Estimates for ideal, clean interfaces

1. Ba(110) on a MoB₂(011̄2) (rhombohedral MoB₂ type) substrate: ML-r2SCAN+rVV10 (remark: this method has passed no lab check, and failed one on pairs that react) work of interfacial separation per unit area 2.2 J/m2
2. Sc(0001) on a Si-terminated Ti₃SiC₂(0001) (312 MAX type) substrate: ML-r2SCAN+rVV10 (remark: this method has passed no lab check, and failed one on pairs that react) work of interfacial separation per unit area 4.15 J/m2
3. NiAl(110) (Pm3̄m) grown on Ni₂Ge(100) (Pnma): ML-r2SCAN+rVV10 interface separation energy 3 J/m2
4. Bi₄Se₃(0001) (R3̄m) grown on Cu(100) (Fm3̄m): ML-r2SCAN+rVV10 interface separation energy 1.17 J/m2
5. Sr(111) on HfN(110) (rock salt structure): ML-r2SCAN+rVV10 (remark: this method has passed no lab check, and failed one on pairs that react) work of interfacial separation per unit area 2.15 J/m2
6. LaZn₅(112̄1) (P6/mmm) grown on TaB₂(101̄2) (P6/mmm): ML-r2SCAN+rVV10 interface separation energy 3.02 J/m2
7. CrN(100) (Fm3̄m) grown on FeSe₂(101) (Pnnm): ML-r2SCAN+rVV10 interface separation energy 0.86 J/m2
8. BaPd(010) (Cmcm) grown on AgGaS₂(110) (I4̄2d): ML-r2SCAN+rVV10 (remark: this method failed a lab check: work of separation) interface separation energy 1.17 J/m2